Estimates, from a fitted model

O₇Tm₃V? ML-estimated thermal conductivity is 2.53 W/(m K).

For Pb₀.₂₉Bi₀.₇₁: ML-estimated thermal conductivity ≈ 11.9 W/(m K)